* PbZr0.5Ti0.5O3/LaScO3 on BaSn0.5Ge0.5O3(001): an ML model of a dielectric-dependent hybrid with spin–orbit coupling (remark: this method failed a lab check) valence-band offset (first layer minus the second layer) 0.96 eV
* Hf3Mn2Ni4 (space group P-1), (-112) face: ML-DFT (r2SCAN) surface energy 2.32 J/m2